Rough figures, taken from calculations and perturbed at random

approximate HSE06 predicts that a complex of an In_Hf substitution and substitutional Sr on the Hf sublattice in monoclinic HfO2 (remark: the host may rearrange around In_Hf–Sr_Hf(0); the host may rearrange around Sr_Hf(0)) has a neutral-state association energy of 0.49 eV.